Surrogate-model predictions

When cubic TbZn(111) deposited on cubic NdB6(111) is calculated with ML-predicted r2SCAN+rVV10, the interfacial work of separation is 2.29 J/m². We ran ML-predicted r2SCAN+rVV10 on cubic CoSi2(110) deposited on monoclinic MgGeO3(110) (remark: this method failed a lab check: work of separation) and found that its interfacial work of separation is 0.88 J/m². We ran ML-predicted r2SCAN+rVV10 on tetragonal LuVO4(110) deposited on rhombohedral CaSnF6(01-12) and found that its interfacial work of separation is 0.79 J/m². We ran ML-predicted r2SCAN+rVV10 on cubic ThSe(100) deposited on cubic YB6(111) and found that its interfacial work of separation is 1.52 J/m².